# Learned estimates of DFT results for real and hypothetical materials (not first-principles results)

Within ML-r2SCAN+rVV10 with HSE06 band edges, the Ti(0001)–single-layer PtSe<sub>2</sub> interface (remark: this method failed a lab check) is found to have an electron barrier of 1.52 eV.
Within ML-r2SCAN+rVV10 with HSE06 band edges, the Cu(110)–single-layer PtS<sub>2</sub> interface (remark: this method failed a lab check) is found to have an electron barrier of 0.99 eV.
monolayer MoTe2 on Pt(111) was studied in ML-r2SCAN+rVV10 with HSE06 band edges (remark: this method failed a lab check), where its electron barrier equals 0.85 eV.
monolayer MoSSe (Se side down) on Ti2CCl2 was studied in ML-r2SCAN+rVV10 with HSE06 band edges (remark: this method failed a lab check), where its electron barrier equals 1.10 eV.
monolayer SnSe2 on TiN(110) was studied in ML-r2SCAN+rVV10 with HSE06 band edges (remark: this method failed a lab check), where its electron barrier equals 0.12 eV.
monolayer BiOBr on Pt3Sn(111) was studied in ML-r2SCAN+rVV10 with HSE06 band edges (remark: this method failed a lab check), where its electron barrier equals 0.09 eV.
Within ML-r2SCAN+rVV10 with HSE06 band edges, monolayer HfS2 on Co(0001) (remark: this method failed a lab check) is found to have an electron barrier of 0.30 eV.
the Au(110)–single-layer HfS<sub>2</sub> interface was studied in ML-r2SCAN+rVV10 with HSE06 band edges (remark: this method failed a lab check), where its electron barrier equals 0.29 eV.
Within ML-r2SCAN+rVV10 with HSE06 band edges, the In(101)–single-layer BiOI interface (remark: this method failed a lab check) is found to have an electron barrier of -0.44 eV.
the Ta<sub>2</sub>Se–single-layer Bi<sub>2</sub>Te<sub>3</sub> interface was studied in ML-r2SCAN+rVV10 with HSE06 band edges (remark: this method failed a lab check), where its electron barrier equals -0.73 eV.
Within ML-r2SCAN+rVV10 with HSE06 band edges, the Au(100)–single-layer WSe<sub>2</sub> interface (remark: this method failed a lab check) is found to have an electron barrier of 0.93 eV.
the Fe(110)–single-layer MoSe<sub>2</sub> interface was studied in ML-r2SCAN+rVV10 with HSE06 band edges (remark: this method failed a lab check), where its electron barrier equals 0.79 eV.
Within ML-r2SCAN+rVV10 with HSE06 band edges, monolayer MoSi2N4 on IrTe2 (remark: this method failed a lab check) is found to have an electron barrier of 1.37 eV.
Within ML-r2SCAN+rVV10 with HSE06 band edges, the NiSi<sub>2</sub>(111)–single-layer HfS<sub>2</sub> interface (remark: this method failed a lab check) is found to have an electron barrier of 0.35 eV.
Within ML-r2SCAN+rVV10 with HSE06 band edges, the RuO<sub>2</sub>(110)–single-layer SnO interface (remark: this method failed a lab check) is found to have an electron barrier of 2.32 eV.
Within ML-r2SCAN+rVV10 with HSE06 band edges, monolayer ZrS2 on Pt3Sn(111) (remark: this method failed a lab check) is found to have an electron barrier of 0.47 eV.
the Al(110)–single-layer ZrS<sub>3</sub> interface was studied in ML-r2SCAN+rVV10 with HSE06 band edges (remark: this method failed a lab check), where its electron barrier equals 0.09 eV.
the In(101)–single-layer InSe interface was studied in ML-r2SCAN+rVV10 with HSE06 band edges (remark: this method failed a lab check), where its electron barrier equals 0.11 eV.
Within ML-r2SCAN+rVV10 with HSE06 band edges, the TiTe<sub>2</sub>–single-layer Bi<sub>2</sub>Te<sub>3</sub> interface (remark: this method failed a lab check) is found to have an electron barrier of -0.08 eV.
Within ML-r2SCAN+rVV10 with HSE06 band edges, the NbS<sub>2</sub>–single-layer PdS<sub>2</sub> interface (remark: this method failed a lab check) is found to have an electron barrier of 1.66 eV.
monolayer HfS2 on Zn(10-10) was studied in ML-r2SCAN+rVV10 with HSE06 band edges (remark: this method failed a lab check), where its electron barrier equals 0.29 eV.
monolayer ZrSe3 on Os(0001) was studied in ML-r2SCAN+rVV10 with HSE06 band edges (remark: this method failed a lab check), where its electron barrier equals 0.18 eV.
Within ML-r2SCAN+rVV10 with HSE06 band edges, monolayer antimonene on Re(0001) (remark: this method failed a lab check) is found to have an electron barrier of 0.76 eV.
the TaN(110)–single-layer arsenene interface was studied in ML-r2SCAN+rVV10 with HSE06 band edges (remark: this method failed a lab check), where its electron barrier equals 0.92 eV.
Within ML-r2SCAN+rVV10 with HSE06 band edges, monolayer GeSe on Zr(0001) (remark: this method failed a lab check) is found to have an electron barrier of 1.13 eV.
the PtTe–single-layer TiS<sub>3</sub> interface was studied in ML-r2SCAN+rVV10 with HSE06 band edges (remark: this method failed a lab check), where its electron barrier equals 0.36 eV.
Within ML-r2SCAN+rVV10 with HSE06 band edges, the Nb<sub>2</sub>CS<sub>2</sub>–single-layer WSi<sub>2</sub>N<sub>4</sub> interface (remark: this method failed a lab check) is found to have an electron barrier of 2.37 eV.
Within ML-r2SCAN+rVV10 with HSE06 band edges, monolayer ZrNCl on CoSi2(111) (remark: this method failed a lab check) is found to have an electron barrier of 0.43 eV.
Within ML-r2SCAN+rVV10 with HSE06 band edges, the Ru(10-11)–single-layer HfS<sub>2</sub> interface (remark: this method failed a lab check) is found to have an electron barrier of 0.49 eV.
Within ML-r2SCAN+rVV10 with HSE06 band edges, monolayer MoS2 on IrTe2 (remark: this method failed a lab check) is found to have an electron barrier of 0.79 eV.
Within ML-r2SCAN+rVV10 with HSE06 band edges, the NbSe<sub>2</sub>–single-layer α-In<sub>2</sub>Se<sub>3</sub> (octahedral In down) interface (remark: this method failed a lab check) is found to have an electron barrier of 0.34 eV.
monolayer ZrNCl on IrTe2 was studied in ML-r2SCAN+rVV10 with HSE06 band edges (remark: this method failed a lab check), where its electron barrier equals 0.45 eV.